Surrogate-model predictions

Formula	System	Method	Binding energy of the complex for (K_Hf–W_Hf)[0] formed from K_Hf[−2] + W_Hf[+2] (energy cost of separating the pair) [eV]
m-HfO2	nearest-neighbor W_Hf–K_Hf pair	ML-estimated HSE06 hybrid DFT	1.47